Estimated by a model fitted to DFT

molybdenite (MoS2) (#194), complex formed by Mg on the Mo site and interstitial Na by ML-hybrid DFT (HSE06) (remark: shallow levels aren't counted) → (-/2-) level relative to the valence band maximum 0.67 eV
zinc-blende SiGe (F-43m), Sn on Si's site next to a vacancy of Si, an ordered alloy by ML-estimated hybrid DFT (HSE06) (remark: shallow levels aren't counted) → (2-/3-) level's depth below the conduction band minimum 0.02 eV